Estimates for ideal, clean interfaces

Within surrogate r2SCAN+rVV10, Pm-3m NdZn (100) grown on I4/mmm SrGa4 (103) is found to have a W_sep of 1.92 J/m2.